# Machine-learning estimates for possibly hypothetical materials

According to ML-r2SCAN, Ga<sub>2</sub>Fe in P6/mmm, #191 has a ħω_p of 3.03 eV.
At the ML-r2SCAN level, Pd<sub>3</sub>CoY<sub>4</sub> in P4/mmm, #123 shows a ħω_p of 4.56 eV.
According to ML-r2SCAN, Rh<sub>3</sub>PtNi<sub>5</sub>Mn<sub>2</sub>Sc in Pbam, #55 has a ħω_p of 3.86 eV.
At the ML-r2SCAN level, DyPt3Si2 in C2/m, No. 12 shows a ħω_p of 2.91 eV.
According to ML-r2SCAN, BiPd<sub>9</sub>V<sub>2</sub> in P4/mmm, #123 has a ħω_p of 2.56 eV.
According to ML-r2SCAN, HfSc<sub>2</sub>B<sub>6</sub> in P3m1, #156 has a ħω_p of 4.72 eV.
According to ML-r2SCAN, FeNi4Pt4 in I4/mmm has a ħω_p of 5.72 eV.
According to ML-r2SCAN, Zn<sub>2</sub>Au<sub>8</sub>Ag in C2/m, #12 has a ħω_p of 7.19 eV.